Approximate values from a learned model (not first-principles results)

Compound; Theory; Remark; Reversible work per unit area to separate the interface into two free surfaces [J/m²]
Cd(0001) on top of rutile-structured GeO₂(100); ML-r2SCAN+rVV10; this method failed a lab check; 0.50
TiN(001) on top of Sr-terminated SrSnO₃(010); ML-r2SCAN+rVV10; this method failed a lab check; 0.91
Pt(001) on top of MoB₂(10−14); ML-r2SCAN+rVV10; this method failed a lab check; 4.45
Tl(0001) on top of MoO₂(100); ML-r2SCAN+rVV10; this method failed a lab check; 0.79
Ti(0001) on top of rutile-structured TiO₂(100); ML-r2SCAN+rVV10; this method failed a lab check; 3.26
Rh(111) on V2C(110) (ζ-Fe2N structure); ML-r2SCAN+rVV10; this method failed a lab check; 4.99
Au(001) on top of Mo-terminated Mo₂B(001); ML-r2SCAN+rVV10; this method failed a lab check; 3.93
Ni(111) on top of BaF₂(110); ML-r2SCAN+rVV10; this method failed a lab check; 0.48
NiAl(110) on top of Hf-terminated HfB₂(0001); ML-r2SCAN+rVV10; this method failed a lab check; 4.19
Pt(111) on top of WSi₂(001); ML-r2SCAN+rVV10; this method failed a lab check; 4.84
Pt₃Sn(111) on top of rutile-structured GeO₂(110); ML-r2SCAN+rVV10; this method failed a lab check; 1.01
V(110) on TiSi2(001) (C49 structure); ML-r2SCAN+rVV10; this method failed a lab check; 4.57